Task: estimate the ML-r²SCAN with hybrid band edges result for the Al₀.₇Y₀.₃O₁.₅/indium phosphide interface (remark: a learned potential made the glass; this method failed a lab check).
Answer: ΔEc (Al₀.₇Y₀.₃O₁.₅ relative to InP) 2.8 eV

Q: What does ML-r²SCAN with hybrid band edges give for amorphous Si0.7Ca0.3O1.7 on Ga2AsP (remark: a learned potential made the glass; this method failed a lab check)?
A: The ΔEc (Si₀.₇Ca₀.₃O₁.₇ relative to Ga₂AsP) is 2.8 eV.

Q: What does ML-r²SCAN with hybrid band edges give for the Si₀.₈Ta₀.₂O₁.₅₃N₀.₃₈/4H-SiC interface (remark: a learned potential made the glass; this method failed a lab check)?
A: The ΔEc (Si₀.₈Ta₀.₂O₁.₅₃N₀.₃₈ relative to 4H-SiC) is 1.6 eV.

Q: What does ML-r²SCAN with hybrid band edges give for the Ta₀.₈Zr₀.₂O₂.₄/silicon interface (remark: a learned potential made the glass; this method failed a lab check)?
A: The ΔEc (Ta₀.₈Zr₀.₂O₂.₄ relative to Si) is 0.7 eV.